Surrogate-model predictions

According to estimated r2SCAN+rVV10, cubic TaC(100) on top of monoclinic ZrTe3(10-1) has a work of separation of 0.98 J/m².

According to estimated r2SCAN+rVV10, cubic Au(110) on top of tetragonal BaTe3(101) (remark: this method failed a lab check: work of separation) has a work of separation of 1.21 J/m².

According to estimated r2SCAN+rVV10, cubic RuAl(100) on top of cubic Na3OCl(100) (remark: this method failed a lab check: work of separation) has a work of separation of 1.99 J/m².

According to estimated r2SCAN+rVV10, monoclinic Cu2GeSe3(010) on top of tetragonal InGaP2(112) [zincblende (110)] has a work of separation of 1.52 J/m².

According to estimated r2SCAN+rVV10, orthorhombic TlI(010) on top of orthorhombic Ca2GeO4(010) has a work of separation of 0.61 J/m².

At the estimated r2SCAN+rVV10 level, tetragonal MnPt(101) on top of hexagonal MoP(10-11) shows a work of separation of 3.41 J/m².

According to estimated r2SCAN+rVV10, hexagonal Ti2InN(10-10) on top of tetragonal V5Si3(100) has a work of separation of 2.64 J/m².

According to estimated r2SCAN+rVV10, orthorhombic Pd2B(010) on top of cubic Ir2P(111) has a work of separation of 3.23 J/m².